Estimated by a model fitted to DFT

formula, method, remark, work of separation per unit area [J/m^2]
cubic YPd3(110) on top of tetragonal HfH2(112), ML-r2SCAN+rVV10, -, 3.07
cubic Al(111) on top of rhombohedral LiPb(10-11), ML-r2SCAN+rVV10, -, 1.08
tetragonal Sn(110) on top of hexagonal CuS(0001), ML-r2SCAN+rVV10, -, 1.08
orthorhombic SrRuO3(010) on top of tetragonal Sr2ZnN2(001), ML-r2SCAN+rVV10, this method failed a lab check: work of separation, 3.68
orthorhombic CuTe(001) on top of cubic LaPd3(111), ML-r2SCAN+rVV10, -, 1.22
cubic Al(110) on top of monoclinic TaAs2(10-1), ML-r2SCAN+rVV10, -, 1.46
cubic NbO(100) on top of cubic NbRh3(100), ML-r2SCAN+rVV10, -, 4.83
cubic LuS(100) on top of cubic HfMo2(100), ML-r2SCAN+rVV10, -, 2.86
Fm-3m Pt(100) on P63/mmc BaAgP(10-10), ML-r2SCAN+rVV10, this method failed a lab check: work of separation, 2.91
TaN(10-10) (P-6m2) on top of orthorhombic SrZrO3(010), ML-r2SCAN+rVV10, this method failed a lab check: work of separation, 1.87
cubic Fe3Al(110) on top of rhombohedral SrCN2(01-12), ML-r2SCAN+rVV10, this method failed a lab check: work of separation, 1.1
orthorhombic Ag3Sn(100) on top of rhombohedral InSe(0001), ML-r2SCAN+rVV10, this method failed a lab check: work of separation, 0.38